Surrogate-model predictions

film of Ac(100) on Ru5Si3(010) by ML-r2SCAN+rVV10 -> work of separation per unit area 3.34 J/m2
Fm-3m Ni(111) on I41/a BaWO4(101) by ML-r2SCAN+rVV10 (remark: this method failed a lab check: work of separation) -> work of separation per unit area 0.59 J/m2